Surrogate-model predictions

Q: What does ML-predicted r2SCAN+rVV10 give for the tetragonal copper cadmium tin sulfide (001)/tetragonal CuBS2(101) interface?
A: The work of separation is 0.57 J m⁻².

Task: estimate the ML-predicted r2SCAN+rVV10 result for the hexagonal niobium nitride (10-10)/cubic HoTl(100) interface.
Answer: work of separation 3.21 J m⁻²

Task: estimate the ML-predicted r2SCAN+rVV10 result for Fm-3m Au(100) on I4/m Ti5Se4(100).
Answer: work of separation 1.43 J m⁻²

Q: What does ML-predicted r2SCAN+rVV10 give for the orthorhombic germanium monosulfide (100)/trigonal calcium magnesium nitride (0001) interface?
A: The work of separation is 0.62 J m⁻².

Task: estimate the ML-predicted r2SCAN+rVV10 result for the cubic AuZn(110)/cubic TiRe(100) interface.
Answer: work of separation 3.57 J m⁻²

Q: What does ML-predicted r2SCAN+rVV10 give for Fm-3m Al(111) on P-3m1 CaCd2Sb2(0001) (remark: this method failed a lab check: work of separation)?
A: The work of separation is 0.9 J m⁻².

Q: What does ML-predicted r2SCAN+rVV10 give for the hexagonal ZrNi3(10-10)/orthorhombic gallium(001) interface?
A: The work of separation is 3.13 J m⁻².

Task: estimate the ML-predicted r2SCAN+rVV10 result for the cubic tantalum carbide (100)/cubic NiMnSb(100) interface.
Answer: work of separation 2.36 J m⁻²

Task: estimate the ML-predicted r2SCAN+rVV10 result for the cubic TiTc(111)/rhombohedral CaPdF6(01-12) interface (remark: this method failed a lab check: work of separation).
Answer: work of separation 5.77 J m⁻²

Task: estimate the ML-predicted r2SCAN+rVV10 result for the interface between strontium(111) and boron nitride (0001) (layered boron nitride type) (remark: this method failed its lab check).
Answer: work of separation 0.26 J m⁻²

Task: estimate the ML-predicted r2SCAN+rVV10 result for the trigonal platinum diselenide (0001)/trigonal V6C5(0001) interface.
Answer: work of separation 1.26 J m⁻²

Q: What does ML-predicted r2SCAN+rVV10 give for C2/c Ta6S(10-1) on P4/mmm CoPt(100)?
A: The work of separation is 4.56 J m⁻².

Q: What does ML-predicted r2SCAN+rVV10 give for the cubic bismuth ruthenate (100)/cubic zirconium carbide (100) interface?
A: The work of separation is 2.12 J m⁻².

Task: estimate the ML-predicted r2SCAN+rVV10 result for P63/mcm Hf5Ge3(10-11) on I4/mcm CuAl2(101).
Answer: work of separation 3.19 J m⁻²

Q: What does ML-predicted r2SCAN+rVV10 give for the orthorhombic yttrium monosilicide (010)/hexagonal PtSb(10-10) interface?
A: The work of separation is 2.08 J m⁻².

Task: estimate the ML-predicted r2SCAN+rVV10 result for the cubic cesium auride (110)/monoclinic barium bismuthate (111) interface.
Answer: work of separation 0.71 J m⁻²

Task: estimate the ML-predicted r2SCAN+rVV10 result for R-3m PtTe(0001) on Ibam Ba2ZnSb2(110) (remark: this method failed a lab check: work of separation).
Answer: work of separation 0.61 J m⁻²

Task: estimate the ML-predicted r2SCAN+rVV10 result for the cubic palladium diarsenide (100)/cubic cesium lead bromide (100) interface (remark: this method failed a lab check: work of separation).
Answer: work of separation 0.49 J m⁻²

Task: estimate the ML-predicted r2SCAN+rVV10 result for Pnnm RuP2(010) on I-42d AgAlTe2(101).
Answer: work of separation 0.82 J m⁻²

Q: What does ML-predicted r2SCAN+rVV10 give for Au(001) on Mg-ended MgB2(0001) (aluminium diboride structure) (remark: this method has passed no lab check, and failed one on pairs that react)?
A: The work of separation is 3.12 J m⁻².

Task: estimate the ML-predicted r2SCAN+rVV10 result for the tetragonal zirconium trialuminide (001)/cubic potassium bromide (100) interface (remark: this method failed a lab check: work of separation).
Answer: work of separation 0.27 J m⁻²

Task: estimate the ML-predicted r2SCAN+rVV10 result for the orthorhombic CaAg(001)/cubic LaRu2(100) interface.
Answer: work of separation 2.16 J m⁻²

Q: What does ML-predicted r2SCAN+rVV10 give for the cubic copper(111)/cubic SrN2O6(111) interface (remark: this method failed a lab check: work of separation)?
A: The work of separation is 0.46 J m⁻².

Task: estimate the ML-predicted r2SCAN+rVV10 result for I4/mcm Co2B(110) on I4/mmm In(001).
Answer: work of separation 3.12 J m⁻²

Task: estimate the ML-predicted r2SCAN+rVV10 result for the hexagonal aluminum nitride (10-10)/cubic potassium oxide (111) interface.
Answer: work of separation 0.87 J m⁻²

Q: What does ML-predicted r2SCAN+rVV10 give for F-43m AlP(110) on R-3c TeO3(01-12)?
A: The work of separation is 3.18 J m⁻².

Q: What does ML-predicted r2SCAN+rVV10 give for the cubic tantalum nitride (100)/hexagonal YCo5(11-21) interface?
A: The work of separation is 3.25 J m⁻².

Task: estimate the ML-predicted r2SCAN+rVV10 result for the hexagonal scandium diboride (10-11)/monoclinic CuAl(11-2) interface.
Answer: work of separation 2.97 J m⁻²

Task: estimate the ML-predicted r2SCAN+rVV10 result for the tetragonal calcium chromate (100)/orthorhombic potassium aurate (001) interface.
Answer: work of separation 0.44 J m⁻²

Task: estimate the ML-predicted r2SCAN+rVV10 result for the orthorhombic ditungsten carbide (010)/orthorhombic dinickel germanide (101) interface.
Answer: work of separation 4.2 J m⁻²

Task: estimate the ML-predicted r2SCAN+rVV10 result for P-6m2 ZrTe(10-11) on Pnma BaH2(001) (remark: this method failed a lab check: work of separation).
Answer: work of separation 1.3 J m⁻²

Task: estimate the ML-predicted r2SCAN+rVV10 result for the cubic gold(110)/tetragonal tantalum arsenide (103) interface.
Answer: work of separation 1.82 J m⁻²